We used a machine-learned model to estimate what the named method would give for every value below; these are not calculations or measurements. Some random noise has been added.

With surrogate r2SCAN, the bulk-to-interface transfer energy (dopant energy at the best interface site minus that in the semiconductor) for an interface between alpha-FeSi2 and Si(001) containing one S atom in place of a host Si atom (remark: an idealized interface) is about -1.4 eV.
Property: segregation energy (best interface site versus semiconductor bulk, negative values favour pile-up); system: the Mo interstitial at the interface of Ir (fcc) on Si(001) (remark: an idealized interface); surrogate r2SCAN value: about -2.4 eV.
Our surrogate r2SCAN estimate of the bulk-to-interface transfer energy (dopant energy at the best interface site minus that in the semiconductor) for an interface between amorphous Ho0.7Si0.3O1.41N0.16 and Ge(001) containing a single Ga atom replacing Ge (remark: an idealized interface; a learned potential made the glass) is 0.0 eV.
Note that the surrogate r2SCAN segregation energy (energy change on moving the dopant from inside the semiconductor to its most stable interface site) for a single Pt interstitial located at the Si(111)/Pt2Si (ThH2 type) boundary (remark: an idealized interface) is about -1.1 eV.
Applied to interstitial Li in the interfacial region of amorphous Zr0.6Tm0.4O1.54N0.17/Si(001) (remark: an idealized interface; a learned potential made the glass), surrogate r2SCAN gives the best-site segregation energy as about -3.54 eV.
Note that the surrogate r2SCAN solute segregation energy (energy with the dopant at its preferred interface site less that with it in the semiconductor) for TaB2 on Si(111) with W at an interstitial site at the interface (remark: an idealized interface) is -1.60 eV.
For the segregation energy (dopant energy at the best interface site minus that inside the semiconductor) for an interstitial Al atom placed at the Ir2Si-on-SiGe(110) interface (remark: an idealized interface), the surrogate r2SCAN value is -3.13 eV.
The surrogate r2SCAN functional places the segregation energy (negative when the best interface site is more stable than a site inside the semiconductor) for a substitutional Mg atom at the buried interface of ScGe-covered Si(001) (remark: an idealized interface) at -2.3 eV.
Applied to substitutional As where LaSe meets Si(111) (remark: an idealized interface), surrogate r2SCAN gives the segregation energy as -2.16 eV.
Entry for Sn on a host lattice site located at the Si(110)/Zn boundary (remark: an idealized interface): surrogate r2SCAN segregation energy = -0.8 eV.
Using surrogate r2SCAN, we find that the interfacial dopant segregation energy for substitutional Ga on the Si site located at the Si(001)/ZrGe boundary (remark: an idealized interface) is -0.8 eV.
Entry for Be on a host lattice site at the junction of LaSi2 and SiGe(001) (remark: an idealized interface): surrogate r2SCAN segregation energy (negative when the best interface site is more stable than a site inside the semiconductor) = -0.8 eV.
Modelling the Nb3In/Si(111) heterointerface hosting an extra Ti atom between lattice sites (remark: an idealized interface) with surrogate r2SCAN, one finds that the segregation energy (best interface site versus semiconductor bulk, negative values favour pile-up) is -2.3 eV.
With exchange and correlation described by surrogate r2SCAN, the interfacial segregation energy for one B atom in an interstitial position in the interfacial region of amorphous TiO2/Ge(001) (remark: an idealized interface; a learned potential made the glass) is about -4.94 eV.
Next is interstitial S sitting between the W5Si3 film and the Si(111) surface (remark: an idealized interface), where surrogate r2SCAN puts the segregation energy (minimum dopant energy over interface sites minus its energy within the semiconductor) at -1.7 eV.
According to surrogate r2SCAN, the interfacial segregation energy for the ScSb/Si(001) heterointerface hosting one Mn atom in an interstitial position (remark: an idealized interface) equals -2.2 eV.
Within surrogate r2SCAN, the interfacial segregation energy for an extra Pt atom between lattice sites at the interface that Si(001) forms with HfGe2 (C49) (remark: an idealized interface) comes to -1.78 eV.
